amorphous Si57Al31La12 oxide was studied in ML-DFT (r2SCAN) (remark: a learned potential made the glass), where its formation energy E$_{f}$ equals -3.08 eV atom⁻¹. BaGa$_{2}$O$_{4}$ (P6$_{3}$22) was studied in ML-hybrid DFT (HSE06), where its optical dielectric constant equals 3.07.